ML-r2SCAN+U gives Na$_{3}$ZrI$_{7}$ (P1, no. 1) a m$_{h}$ of 2.24 m_0.